Surrogate-model predictions for materials that may not exist.

[ML-r²SCAN] IrAuCu2Be4 (I4/mmm), (100) slab: surface formation energy = 1.89 J/m^2
[ML-r2SCAN+rVV10] KTiO(BrO3)3 (P21): static dielectric constant ε_0 = 9.6
[ML-PBEsol] Li2GaGe (P4/mmm), (211) slab: surface formation energy = 0.69 J/m^2
[ML-r²SCAN] Fe3Si/AlGaSb2(001) metal-semiconductor junction: interfacial energy = 2.01 J/m^2
[ML-r2SCAN+rVV10] RaAg5GeBi9Se19 (I222): shear modulus = 17.4 GPa
[ML-r²SCAN] ScGaNbB6 (P63/mmc): electrical resistivity at 300 K = 14.6 uOhm cm
[ML-r2SCAN+rVV10] amorphous BiAsSbSe (atomic ratio Bi:As:Sb:Se = 28:9:16:47) (remark: a learned potential made the glass): E = 23.5 GPa
[ML-r2SCAN+rVV10] Se12H8Br2Bi2O2Os (Pc): conduction-band effective mass = 2.25 m0
[ML-r2SCAN+rVV10] amorphous Al22.8La17.2O60 (remark: a learned potential made the glass): mass per unit volume = 4.74 g/cm^3
[ML-r²SCAN] ZrGa (Cmcm), Ga–Zr antisite pair, charge: 0: site-exchange energy for two neighboring atoms = 3.97 eV
[ML-PBEsol] MnAgSn (F-43m): electrical resistivity at 300 K = 12.6 uOhm cm
[ML-r²SCAN] Be3CB2 (Pnma), (011) slab: surface formation energy = 1.52 J/m^2
[ML-r2SCAN+rVV10, quasi-harmonic to first order] KAl5S8 (C2/m): direction-averaged linear expansion coefficient α_L(300 K) computed with the r2SCAN functional = 13.5 ppm/°C
[ML-r2SCAN with HSE06 band edges] Ta2Ni/Cd2SeTe(001) metal-semiconductor junction (remark: this method failed a lab check): barrier height Φ_Bn = 0.10 eV
[ML-r²SCAN] a-HfO2 with a crystalline Zr3ScC4 metal gate (remark: a learned potential made the glass): unrelaxed work of adhesion = 3.59 J/m^2
[ML-r²SCAN] Ca2NiPd3Ge4 (P-4m2): formation energy per atom = -0.63 eV atom⁻¹